Surrogate-model predictions

| Compound | Method | Remark | Work of separation per unit area [J m-2] |
|---|---|---|---|
| copper gallium sulfide (101) (I-42d) grown on copper aluminum diselenide (110) (I-42d) | ML-r2SCAN+rVV10 | - | 0.46 |
| SrGa<sub>4</sub>(112) (I4/mmm) grown on YbHg(110) (Pm-3m) | ML-r2SCAN+rVV10 | - | 1.64 |
| Ta<sub>5</sub>B<sub>6</sub>(010) (Cmmm) grown on bismuth vanadate (010) (C2/c) | ML-r2SCAN+rVV10 | this method failed a lab check: work of separation | 1.67 |
| Pm-3m ErMg(110) on F-43m GaN(110) | ML-r2SCAN+rVV10 | this method failed a lab check: work of separation | 2.92 |